ML estimates for real and hypothetical materials

Q: What does ML-DFT-r2SCAN give for a pair of Nb_Au and Au_Nb antisite defects in Nb<sub>2</sub>AuAl (I4/mmm) (charge: 0)?
A: The site-exchange energy for two neighboring atoms is 1.18 eV.